# Output of a DFT surrogate

[ML-DFT-r2SCAN] tetragonal ordered Zn0.5Cd0.5SbAsO6 (P4_2/mnm), at T = 300 K: phonon thermal conductivity = 7.8 W/m·K
[ML-r2SCAN+rVV10] tetragonal ZnMnMg8Te8Se2 (I-4), at T = 300 K: phonon thermal conductivity = 8.7 W/m·K
[ML-DFT-r2SCAN] rhombohedral La4Sr3O9 (R3), at T = 300 K: phonon thermal conductivity = 1.73 W/m·K
[ML-r2SCAN+rVV10] PbTeF6 (P21/c), at 300 K: phonon thermal conductivity = 0.86 W/m·K
[ML-r2SCAN+rVV10] Li8Mg3ZnSe8 (P42/mmc), at 300 K: phonon thermal conductivity = 4.5 W/m·K
[ML-DFT-r2SCAN] orthorhombic ordered Ba0.75Ca0.25CrO4 (Imm2), at T = 300 K: phonon thermal conductivity = 0.90 W/m·K
[ML-DFT-r2SCAN] monoclinic ordered In1.75Ga0.25O3 (C2/c), at T = 300 K: phonon thermal conductivity = 9.4 W/m·K
[ML-DFT-r2SCAN] triclinic BiTe3HO10 (P-1), at T = 300 K: phonon thermal conductivity = 2.20 W/m·K
[ML-r2SCAN+U] monoclinic BaSr2TeO6 (P2_1/c), at T = 300 K: phonon thermal conductivity = 1.42 W/m·K
[ML-DFT-r2SCAN] monoclinic BiSbF8 (P2_1/m), at T = 300 K: phonon thermal conductivity = 0.85 W/m·K
[ML-DFT-r2SCAN] monoclinic CdV4CaO12 (C2/c), at T = 300 K: phonon thermal conductivity = 1.52 W/m·K
[ML-r2SCAN+U] triclinic Rb2AlF5 (dirubidium pentafluoroaluminate) (P-1), at T = 300 K: phonon thermal conductivity = 1.12 W/m·K